Compound & Method & Remark & Schottky barrier height for electrons [eV] \\
\hline
c-BN(001)–VRh$_{3}$ interface & ML-r2SCAN with HSE06 band edges & this method failed a lab check & 3.45 \\
ZnO(000-1)–α-FeSi$_{2}$ interface & ML-r2SCAN with HSE06 band edges & this method failed a lab check & -0.04 \\
ZrOs on InGaP2(001) & ML-r2SCAN with HSE06 band edges & this method failed a lab check & 0.66 \\
Nb5Si3 on Ge(001) & ML-r2SCAN with HSE06 band edges & this method failed a lab check & 0.54 \\
Ge(111)–Pd$_{3}$P interface & ML-r2SCAN with HSE06 band edges & this method failed a lab check & 0.63 \\
AlN(000-1)–Y$_{3}$Au$_{2}$ interface & ML-r2SCAN with HSE06 band edges & this method failed a lab check & 2.12 \\
β-Ga$_{2}$O$_{3}$(001)–TaNi$_{2}$ interface & ML-r2SCAN with HSE06 band edges & this method failed a lab check & 0.21 \\
GaN(0001)–Nb$_{5}$Te$_{4}$ interface & ML-r2SCAN with HSE06 band edges & this method failed a lab check & 0.26 \\
RhAs on CdS(0001) & ML-r2SCAN with HSE06 band edges & this method failed a lab check & 0.42 \\
4H-SiC(000-1)–YAg interface & ML-r2SCAN with HSE06 band edges & this method failed a lab check & 2.04 \\
ZnO(000-1)–MoNi$_{3}$ interface & ML-r2SCAN with HSE06 band edges & this method failed a lab check & 0.16 \\
Si(100)–LaZn$_{5}$ interface, with segregated Sb & ML-r2SCAN with HSE06 band edges & this method failed a lab check & 0.25 \\
AlGaN$_{2}$(10-10)–Pd$_{5}$B$_{2}$ interface & ML-r2SCAN with HSE06 band edges & this method failed a lab check & 1.85 \\
NbRh3 on InGaP2(001) & ML-r2SCAN with HSE06 band edges & this method failed a lab check & 0.79 \\
AlN(000-1)–YAs interface & ML-r2SCAN with HSE06 band edges & this method failed a lab check & 2.65 \\
In$_{2}$AsP(001)–TiFe$_{2}$Ga interface & ML-r2SCAN with HSE06 band edges & this method failed a lab check & -0.17 \\